* amorphous Co<sub>87</sub>Ni<sub>10</sub>Mn<sub>3</sub>: ML-r2SCAN meta-GGA (remark: a learned potential made the glass) formation energy relative to the pure elements 0.09 eV/atom
* Er<sub>4</sub>MoN<sub>4</sub> (1 1 2) (P4/nmm): ML-r2SCAN meta-GGA work function φ 2.63 eV
* Fe<sub>3</sub>Hf<sub>4</sub>IrPd<sub>24</sub> (P4mm): ML-r2SCAN meta-GGA elastic shear modulus 76 GPa
* La6Ru2Rh (C2/m): ML-r2SCAN meta-GGA elastic shear modulus 13.3 GPa
* amorphous Nb<sub>14</sub>As<sub>20</sub>Se<sub>66</sub>: ML-r2SCAN+rVV10 (remark: a learned potential made the glass) mass density 4.51 g/cm^3
* NaO<sub>21</sub>Ra<sub>3</sub>Sb<sub>3</sub>Ti<sub>5</sub> (Cmc2<sub>1</sub>): ML-r2SCAN meta-GGA K<sub>0</sub> 134 GPa
* Be<sub>2</sub>HN (01-18) (R-3m): ML-r2SCAN meta-GGA E<sub>vac</sub> − E<sub>VBM</sub> 5.46 eV
* In<sub>2</sub>Pd<sub>2</sub>Y (P4/nmm): ML-r2SCAN meta-GGA ω<sub>p</sub> 4.75 eV